Values estimated by a neural network for materials that may not exist (not calculations):

[ML-r²SCAN+rVV10] Ti(N₃)Cl₃(010) surface [P1̄, No. 2], from the bulk band edges: ionization energy = 7.8 eV
[ML-r²SCAN with HSE06 band edges] Mo₃S₄ deposited on AlGaAs₂(001) (remark: this method failed a lab check): electron barrier = 1.1 eV
[ML-HSE06 hybrid DFT] HgMg3Te4 [Pmn21], Li on Hg's site (remark: further charges may be stable): transition level above valence band (0/-1) = 0.2 eV
[ML-r2SCAN meta-GGA] BaTeF6 [Fdd2]: bulk modulus = 33 GPa
[ML-r²SCAN+rVV10] a-Hf₁₆.₂In₁₅.₈Si₄O₆₄ (remark: a learned potential made the glass): formation energy = -2.8 eV/atom
[ML-r²SCAN with hybrid band edges] a-Si₀.₇Sn₀.₃S₂/GaN insulator-semiconductor interface (remark: a learned potential made the glass; this method failed a lab check): electron barrier = 1.6 eV
[ML-r2SCAN meta-GGA] Cu₂SO₄(010) surface [C2/c, No. 15], from the bulk band edges: ionization energy = 5.5 eV
[ML-RPBE] CaLaCu4 [Imm2], (031) surface: adsorption energy of N by RPBE = -0.7 eV
[ML-r²SCAN+rVV10] KHgAuS₂ [P2/c, No. 13]: hole mass = 0.9 m_e
[an ML model of the study of adsorption in HSE06+D4 (starting from r²SCAN's structures)] YPd₂Mn₆Au₄(001) surface [Immm, No. 71]: adsorption energy of H by HSE06+D4 = -0.5 eV
[ML-r²SCAN+rVV10 with HSE06 band edges] monolayer phosphorene on PtTe2 (remark: this method failed a lab check): electron barrier = 0.5 eV
[ML-r²SCAN+rVV10] Cd₂In₂SeS₄ [P1, No. 1]: shear modulus = 15 GPa
[ML-GW (G₀W₀@r²SCAN)] LiNiAsO4 [P1]: predicted band gap = 4.5 eV
[ML-r²SCAN+rVV10] a-Hf₂₀.₆Sr₈.₃La₈.₆O₆₂.₅ (remark: a learned potential made the glass): formation energy = -3.7 eV/atom
[ML-r2SCAN meta-GGA] PtHfTeSe₆(112̄0) surface [P3m1, No. 156]: surface energy = 0.6 J/m2
[ML-r2SCAN meta-GGA] La₆CoPd₃ [P2₁/c, No. 14]: bulk modulus = 45 GPa